Surrogate-model predictions

surrogate HSE06 gives the beryllium-silver pair (Be_i–Ag_Ti) in anatase TiO2 (remark: shallow levels aren't counted) a trap level Et − Ev (+/−) of 1.44 eV.
estimated HSE06 gives the lutetium-iron pair (Lu_Hf–Fe_Hf) in monoclinic HfO2 in P21/c (remark: shallow levels aren't counted) a trap level Et − Ev (2+/+) of 0.07 eV.
surrogate HSE06 gives the carbon-lithium pair (C_i–Li_Si) in zircon-type ZrSiO4 a binding energy (positive if bound) for Li_Si⁻ + C_i⁴⁺ ⇌ (Li_Si-C_i)³⁺ of 4.27 eV.
ML-estimated HSE06 predicts that the manganese-arsenic pair (Mn_B–As_N) in BN in F-43m has a binding energy (positive if bound) for As_N⁰ + Mn_B⁻ ⇌ (As_N-Mn_B)⁻ of 0.1 eV.
ML-HSE06 predicts that the vacancy-tantalum pair (V_In–Ta_In) in cubic InP in F-43m (remark: shallow levels aren't counted) has a trap depth Ec − Et (0/−) of 0.86 eV.
surrogate HSE06 gives the hydrogen-zinc pair (H_i–Zn_C) in 4H-SiC (remark: shallow levels aren't counted) a trap level Et − Ev (+/0) of 0.68 eV.
ML-HSE06 gives the lithium-copper pair (Li_Zr–Cu_Zr) in baddeleyite (ZrO2) (remark: shallow levels aren't counted) a trap level Et − Ev (5−/6−) of 3.77 eV.
ML-HSE06 predicts that Ta_i diffusion in calcium fluoride CaF2 in Fm-3m (fluorite-type, q=+2) has a migration barrier of 2.44 eV.
ML-estimated HSE06 gives the copper-vacancy pair (Cu_i–V_Si) in low quartz (SiO2) a binding energy (positive if bound) for V_Si²⁻ + Cu_i⁺ ⇌ (V_Si-Cu_i)⁻ of 5.23 eV.
ML-estimated HSE06 predicts that Lu on Mo's site next to Ti on Mo's site in 2H-MoS2 in P63/mmc (remark: shallow levels aren't counted) has a trap level Et − Ev (−/2−) of 0.67 eV.
ML-estimated HSE06 predicts that Ca on Sn's site next to N on O's site in rutile SnO2 in P42/mnm has a binding energy (positive if bound) for neutral pair from neutral constituents of 1.64 eV.
ML-predicted r2SCAN gives Bi_i diffusion in beryllium oxide BeO in P63mc (wurtzite, q=+5) a migration barrier of 3.6 eV.
ML-HSE06 gives the tantalum-tantalum pair (Ta_Zr–Ta_Hf) in hafnium zirconium oxide HfZrO4 in Pc (long-range-ordered alloy) a binding energy (positive if bound) for Ta_Hf⁺ + Ta_Zr⁺ ⇌ (Ta_Hf-Ta_Zr)²⁺ of 0.04 eV.
ML-predicted HSE06 predicts that Cu_i diffusion in yttrium fluoride YF3 in Pnma (orthorhombic, q=+1) has a migration barrier of 0.89 eV.
ML-estimated HSE06 gives the tin-rhenium pair (Sn_Si–Re_Si) in diamond cubic Si in Fd-3m (remark: shallow levels aren't counted) a trap level Et − Ev (2+/+) of 0.58 eV.
ML-predicted HSE06 predicts that the hafnium-arsenic pair (Hf_Al–As_Al) in w-AlN has a binding energy (positive if bound) for neutral pair from neutral constituents of 1.14 eV.
ML-HSE06 predicts that the titanium-calcium pair (Ti_Ge–Ca_Ge) in rutile GeO2 in P42/mnm has a binding energy (positive if bound) for Ca_Ge²⁻ + Ti_Ge⁰ ⇌ (Ca_Ge-Ti_Ge)²⁻ of 0.15 eV.
ML-predicted HSE06 predicts that the beryllium-vacancy pair (Be_i–V_Y) in bixbyite Y2O3 (remark: shallow levels aren't counted) has a trap level Et − Ev (3+/2+) of 0.13 eV.
surrogate HSE06 predicts that the scandium-manganese pair (Sc_La–Mn_La) in A-type La2O3 (remark: shallow levels aren't counted) has a trap level Et − Ev (0/−) of 2.57 eV.
ML-HSE06 predicts that the ruthenium-indium pair (Ru_C–In_C) in diamond (C) has a binding energy (positive if bound) for In_C⁻ + Ru_C⁰ ⇌ (In_C-Ru_C)⁻ of 1.16 eV.
ML-predicted r2SCAN gives Hf_i diffusion in Ge in Fd-3m (diamond-cubic, q=+2) a migration barrier of 1.7 eV.
surrogate r2SCAN gives Mn migration by the interstitial mechanism in YOF in R-3m (rhombohedral, charge +2) a migration barrier of 2.04 eV.
ML-r2SCAN predicts that P migration by the vacancy mechanism in Al2O3 in C2/m (θ-phase, on O's site, paired with a vacancy of O, charge -1) has a migration barrier of 4.32 eV.
surrogate HSE06 predicts that the nitrogen-aluminum pair (N_O–Al_Ga) in β-Ga2O3 in C2/m has a binding energy (positive if bound) for neutral pair from neutral constituents of -0.21 eV.
ML-HSE06 gives the tungsten-scandium pair (W_Hf–Sc_Si) in HfSiO4 in I41/amd a binding energy (positive if bound) for Sc_Si⁻ + W_Hf⁺ ⇌ (Sc_Si-W_Hf)⁰ of 0.74 eV.
ML-r2SCAN predicts that Te_i diffusion in aluminum arsenide AlAs in F-43m (zinc-blende, q=+2) has a migration barrier of 1.52 eV.
ML-HSE06 predicts that the iodine–vacancy pair moving on the arsenic sublattice in gallium arsenide GaAs in F-43m (zinc-blende, q=+3) has a migration barrier of 2.7 eV.
estimated HSE06 predicts that W on Sc's site next to interstitial Cl in cubic Sc2O3 in Ia-3 (remark: shallow levels aren't counted) has a trap level Et − Ev (4+/3+) of 1.9 eV.
ML-HSE06 gives the vacancy-boron pair (V_P–B_Ga) in 3C-GaP a binding energy (positive if bound) for neutral pair from neutral constituents of 0.27 eV.
surrogate r2SCAN predicts that the boron–vacancy pair moving on the gallium sublattice in gallium antimonide GaSb in F-43m (zinc-blende, q=-2) has a migration barrier of 2.09 eV.
surrogate HSE06 predicts that the nitrogen-gold pair (N_Si–Au_Ge) in zinc-blende SiGe in F-43m (long-range-ordered alloy) has a binding energy (positive if bound) for neutral pair from neutral constituents of 1.37 eV.
ML-HSE06 predicts that the potassium-carbon pair (K_i–C_N) in β-Si3N4 in P63/m (remark: shallow levels aren't counted) has a trap level Et − Ev (2+/+) of 0.45 eV.